formula	symmetry	method	m_e* [m0]
Sn9H10BrNO5Se	P-1	ML-r2SCAN+rVV10	0.92
Sr3Ti2MoO9	C2/m	ML-r2SCAN+U	0.69